Surrogate-model predictions

Compound, Method, Remark, Work of separation [J/m²]
Fm-3m Al(100) on Cmc21 Si2N2O(110), ML-predicted r²SCAN+rVV10, this method failed a lab check: work of separation, 1.62
CsCl-type TiRe(110) on top of face-centered cubic Pd(110), ML-predicted r²SCAN+rVV10, -, 5.05
hexagonal Li3As(0001) on top of cubic InP(111)B, ML-predicted r²SCAN+rVV10, -, 1.04
cubic CoSi2(110) on top of cubic MnS(100), ML-predicted r²SCAN+rVV10, this method failed a lab check: work of separation, 1.24
bct In(110) on top of orthorhombic La3TaO7(100), ML-predicted r²SCAN+rVV10, this method failed a lab check: work of separation, 0.92
cubic Cs2PtCl6(110) on top of tetragonal KAlF4(001), ML-predicted r²SCAN+rVV10, -, 0.07
Co(0001) on TiO2(001) (brookite structure), ML-predicted r²SCAN+rVV10, this method failed a lab check: a work of adhesion's change between two substrates, 1.56
tetragonal NbP(001) on top of rhombohedral LaCuO2(11-20), ML-predicted r²SCAN+rVV10, this method failed a lab check: work of separation, 2.36